Approximate values: calculated results with some random noise added.

The approximate HSE06 interfacial segregation energy relative to bulk Si<sub>0.5</sub>Ge<sub>0.5</sub> for the Si<sub>0.5</sub>Ge<sub>0.5</sub>/Ge(001) heterojunction with an interfacial Ge or Si atom replaced by As (sheet concentration of 1.55×10¹⁴ atoms/cm²) (remark: the alloy is an ordered stand-in) is about 0.1 eV.
Method: approximate HSE06; property: E<sub>bind</sub> (positive means attraction) for neutral defects; structure: the Ga<sub>In</sub>–Zr<sub>In</sub> complex in c-In<sub>2</sub>O<sub>3</sub>; value: 0.2 eV.
In approximate r2SCAN, the ΔE vs. main interface site (Si site, Si interior) associated with the Si<sub>0.75</sub>Ge<sub>0.25</sub>/Si(001) heterojunction with Bi on an interfacial Ge or Si site (sheet concentration of 1.69×10¹⁴ atoms/cm²) (remark: the alloy is an ordered stand-in) is 0.07 eV.
For SrTiO3/KTaO3 on Sr0.5Pb0.5TiO3(001), the approximate dielectric-dependent hybrid with spin–orbit coupling valence-band edge of SrTiO<sub>3</sub> above that of KTaO<sub>3</sub> is about 0.4 eV.
Result for HfN(100)/SnSe<sub>2</sub> monolayer (remark: the sheet didn't stay whole), approximate r2SCAN+rVV10 level, unrelaxed work of separation W<sub>sep</sub>: 2.6 J m-2.
The table lists the approximate r2SCAN ΔE relative to the closest pair (lowest found, q = 0, d = 4.34 Å) for the Cl<sub>O</sub>–N<sub>O</sub> complex in alpha-Al<sub>2</sub>O<sub>3</sub> as about 0.09 eV.
With the approximate HSE06 functional, the E<sub>bind</sub> (positive means attraction) for Fermi level in the middle of the gap for the Al<sub>Zn</sub>–Al<sub>Zn</sub> complex in wurtzite ZnO works out to -0.17 eV.
For Y3Si5 on Si(111), with segregated Sn (remark: this method failed its lab check), the Φ<sub>Bp</sub> at the approximate r2SCAN with HSE06 band edges level of theory is 1.11 eV.
The short answer is that the approximate r2SCAN (VASP, relaxed, k points: 4) segregation energy ΔE<sub>seg</sub> vs. bulk for the Ga-doped a-Ti<sub>0.50</sub>Si<sub>0.50</sub>/Si contact (sample 22, dopant on Si site 3 in plane 2, with 4 Si neighbors) is -0.57 eV.
This section concerns P on Si's site next to P on Si's site in HfSiO4 (I41/amd), whose E<sub>bind</sub> (positive means attraction) for P<sub>Si</sub><sup>-</sup> + P<sub>Si</sub><sup>-</sup> -> (P<sub>Si</sub>–P<sub>Si</sub>)<sup>2-</sup> in approximate PBE0 is -0.25 eV.
Applied to the Hg<sub>0.5625</sub>Zn<sub>0.4375</sub>S/ZnSe interface, (001) orientation, at the in-plane lattice constant of ZnSe, approximate HSE06 with spin–orbit coupling gives the valence-band edge of Hg<sub>0.5625</sub>Zn<sub>0.4375</sub>S above that of ZnSe as -0.39 eV.
If approximate r2SCAN+rVV10 with HSE06 band edges is used for hexagonal Ti<sub>2</sub>GaN(10-10) on a tetragonal ZrSiO<sub>4</sub>(100) substrate (remark: this method failed a lab check: a barrier's change between two metals on one substrate), the resulting Φ<sub>Bn</sub> is 1.8 eV.
